Approximate values from a learned model for real and hypothetical materials (not first-principles results)

| compound | space group | method | result |
|---|---|---|---|
| Al2 Bi3 Na1 Sr6 Te3 | Pa-3 | ML-r2SCAN and r2SCAN+rVV10 | optical permittivity ε_opt 8.0 |
| Co2 Hf1 Nd2 O7 | P-42₁m | ML-DFT-HSE06 | optical permittivity ε_opt 4.18 |
| Ba6 O2 Se3 Te1 | C2/m | ML-r2SCAN and r2SCAN+rVV10 | optical permittivity ε_opt 4.83 |
| Na1 Nb3 O8 | P2₁/c | ML-DFT-HSE06 | optical permittivity ε_opt 4.48 |
| Ge1 S2 | P2₁/c | ML-r2SCAN and r2SCAN+rVV10 | optical permittivity ε_opt 4.66 |
| Ca2PbSe3 | P-3m1 | ML-DFT-r2SCAN | r2SCAN high-frequency relative permittivity 6.99 |
| Co3TaS4 | R3m | ML-DFT-r2SCAN | optical permittivity ε_opt 10.2 |
| Mo2 O15 P3 Rh1 | P2₁2₁2₁ | ML-DFT-r2SCAN | optical permittivity ε_opt 4.26 |
| F8 Na2 Ni3 | C2/m | ML-r2SCAN+U and HSE06 | optical permittivity ε_opt 2.07 |
| GaO(AsO4) | R-3 | ML-HSE06, on the structure from r2SCAN+U | optical permittivity ε_opt 2.72 |
| Ge2 O7 Y2 | P-1 | ML-DFT-HSE06 | optical permittivity ε_opt 3.38 |
| Tl2SrSe2 | R-3m | ML-DFT-r2SCAN | r2SCAN high-frequency relative permittivity 7.29 |